Learned estimates of DFT results for known or invented materials

When a TiB/4H-SiC(0001) stack is calculated with ML-r2SCAN with HSE06 band edges (remark: this method failed a lab check), the Schottky barrier to the conduction band is 1.00 eV.

We ran ML-r2SCAN with HSE06 band edges on a LaRh2/Ge(111) stack (remark: this method failed a lab check) and found that its Schottky barrier to the conduction band is 0.52 eV.

When an Er5Ga3/AlN(0001) stack is calculated with ML-r2SCAN with HSE06 band edges (remark: this method failed a lab check; 4f levels left out), the Schottky barrier to the conduction band is 2.31 eV.

When a VIr/β-Ga2O3(010) stack is calculated with ML-r2SCAN with HSE06 band edges (remark: this method failed a lab check), the Schottky barrier to the conduction band is 0.34 eV.

When YH2 on F-terminated diamond(110) is calculated with ML-r2SCAN with HSE06 band edges (remark: this method failed a lab check), the Schottky barrier to the conduction band is 0.58 eV.

When a TiGa3/4H-SiC(000-1) stack is calculated with ML-r2SCAN with HSE06 band edges (remark: this method failed a lab check), the Schottky barrier to the conduction band is 1.54 eV.

When VIr3 on In2AsP(001) is calculated with ML-r2SCAN with HSE06 band edges (remark: this method failed a lab check), the Schottky barrier to the conduction band is 0.06 eV.

When a Zr6FeAl2/InGaAs2(001) stack is calculated with ML-r2SCAN with HSE06 band edges (remark: this method failed a lab check), the Schottky barrier to the conduction band is -0.18 eV.

We ran ML-r2SCAN with HSE06 band edges on a Mo2N/AlN(0001) stack (remark: this method failed a lab check) and found that its Schottky barrier to the conduction band is 2.99 eV.

We ran ML-r2SCAN with HSE06 band edges on an Er3Si5/c-BN(001) stack (remark: this method failed a lab check; 4f levels left out) and found that its Schottky barrier to the conduction band is 3.35 eV.

We ran ML-r2SCAN with HSE06 band edges on a ZrGe/ZnO(000-1) stack (remark: this method failed a lab check) and found that its Schottky barrier to the conduction band is 0.17 eV.

When an Ir2Si/GaN(000-1) stack is calculated with ML-r2SCAN with HSE06 band edges (remark: this method failed a lab check), the Schottky barrier to the conduction band is 0.61 eV.

We ran ML-r2SCAN with HSE06 band edges on a LaCu2/BP(001) stack (remark: this method failed a lab check) and found that its Schottky barrier to the conduction band is 0.90 eV.

When a TaB/Si(100) stack, with segregated Te is calculated with ML-r2SCAN with HSE06 band edges (remark: this method failed a lab check), the Schottky barrier to the conduction band is 0.35 eV.

When Ni on AlN(0001) is calculated with ML-r2SCAN with HSE06 band edges (remark: this method failed a lab check), the Schottky barrier to the conduction band is 3.12 eV.

When MgPd on N-terminated diamond(001) is calculated with ML-r2SCAN with HSE06 band edges (remark: this method failed a lab check), the Schottky barrier to the conduction band is 3.33 eV.